Output of a DFT surrogate for possibly hypothetical materials.

Pt3Al14La7 (space group P-3, #147) was studied in ML-r2SCAN, where its vibrational free energy (298 K) equals -24 meV/atom.

AlCr4Se8 (space group F-43m) was studied in ML-r2SCAN, where its vibrational free energy (298 K) equals -21 meV/atom.

Nb2NiSe6 (space group P-3m1) was studied in ML-r2SCAN, where its vibrational free energy (298 K) equals -23 meV/atom.

CoMnAgO4 (space group C2/c, #15) was studied in ML-r2SCAN+U, where its vibrational free energy (298 K) equals 49 meV/atom.

Within ML-r2SCAN, Cu2CdBaO4 (space group Amm2, #38) is found to have a vibrational free energy (298 K) of 9 meV/atom.

Within ML-r2SCAN, Li2Te2O7 (space group Imma, #74) is found to have a vibrational free energy (298 K) of 52 meV/atom.

Within ML-r2SCAN+rVV10, IrY4Se3 (space group Cmmm, #65) is found to have a vibrational free energy (298 K) of -37 meV/atom.

AuSiNS (space group Pca21, #29) was studied in ML-r2SCAN, where its vibrational free energy (298 K) equals 29 meV/atom.

Tb4Rb5Si4O16F (space group I-4, #82) was studied in ML-r2SCAN, where its vibrational free energy (298 K) equals 35 meV/atom.

Within ML-r2SCAN+U, U3MnK2O11 (space group R-3c, #167) is found to have a vibrational free energy (298 K) of 20 meV/atom.

BeAl2C2 (space group P42/mnm) was studied in ML-r2SCAN, where its vibrational free energy (298 K) equals 86 meV/atom.

Within ML-r2SCAN, CsAgN2O6 (space group C2/m, #12) is found to have a vibrational free energy (298 K) of 37 meV/atom.

AgNa3Sb4SeS3 (space group Pm, #6) was studied in ML-r2SCAN+rVV10, where its vibrational free energy (298 K) equals -45 meV/atom.

Within ML-r2SCAN, VBiSr2O6 (space group Cmc21, #36) is found to have a vibrational free energy (298 K) of 21 meV/atom.

Within ML-r2SCAN, TiRb2TeS2 (space group Cmcm, #63) is found to have a vibrational free energy (298 K) of -44 meV/atom.

Within ML-r2SCAN, SrScBi2O6 (space group R-3, #148) is found to have a vibrational free energy (298 K) of 8 meV/atom.